Calculated results with some random noise added

monoclinic HfO2 (P21/c), Ba on Hf's site next to N on O's site
functional: approximate HSE06
binding energy (positive if they attract) (Fermi level at the conduction band's bottom): -1.01 eV

hexagonal gallium mononitride, phosphorus–sulfur complex (PN–SN)
functional: approximate HSE06
binding energy (positive if they attract) (between neutral defects): -0.04 eV

4H-carborundum (P63mc, No. 186), boron–magnesium complex (BSi–MgSi)
functional: approximate HSE06
remark: B_Si–Mg_Si can rearrange into a lower defect
binding energy (positive if they attract) (B_Si(-1) + Mg_Si(-1) → B_Si–Mg_Si(-2)): 0.23 eV

wurtzite AlN (P63mc), Be on Al's site next to Mg on Al's site
functional: approximate HSE06
binding energy (positive if they attract) (Be_Al(0) + Mg_Al(0) → Be_Al–Mg_Al(0)): 0.57 eV

monoclinic zirconium(IV) oxide, scandium–scandium complex (ScZr–ScZr)
functional: approximate HSE06
binding energy (positive if they attract) (between neutral defects): 1.89 eV

beta-gallium sesquioxide, beryllium–tin complex (BeGa–SnGa)
functional: approximate HSE06
binding energy (positive if they attract) (Fermi level at the conduction band's bottom): 0.27 eV

β-trisilicon tetranitride, vacancy–hydrogen complex (V_Si–H_i)
functional: approximate HSE06
remark: the host may rearrange around v_Si–H_i(+1); v_Si can rearrange into a lower defect
binding energy (positive if they attract) (Fermi level at the valence band's top): 1.7 eV

diamond cubic Si (Fd-3m), Se on Si's site next to Sn on Si's site
functional: approximate HSE06
binding energy (positive if they attract) (Se_Si(+2) + Sn_Si(0) → Se_Si–Sn_Si(+2)): 0.44 eV

InGaZnO4 (indium gallium zinc oxide) (P2/m, No. 10), gallium–zinc complex (GaZn–ZnGa), alloy in an ordered configuration
functional: approximate HSE06
binding energy (positive if they attract) (Ga_Zn(+1) + Zn_Ga(0) → Ga_Zn–Zn_Ga(+1)): -0.03 eV

sapphire (aluminum(III) oxide), lanthanum–silicon complex (LaAl–SiAl)
functional: approximate HSE06
remark: some electrons of La_Al–Si_Al(-3) may be the host's own; some electrons of Si_Al(-3) may be the host's own
binding energy (positive if they attract) (La_Al(0) + Si_Al(-3) → La_Al–Si_Al(-3)): 1.22 eV

diamond-cubic germanium, carbon–hydrogen complex (C_Ge–H_i)
functional: approximate HSE06
binding energy (positive if they attract) (C_Ge(0) + H_i(-1) → C_Ge–H_i(-1)): 1.09 eV

HfZrO4 (Pc), Mg on Hf's site next to Sr on Hf's site, an ordered alloy
functional: approximate HSE06
binding energy (positive if they attract) (Mg_Hf(-2) + Sr_Hf(-2) → Mg_Hf–Sr_Hf(-4)): -0.48 eV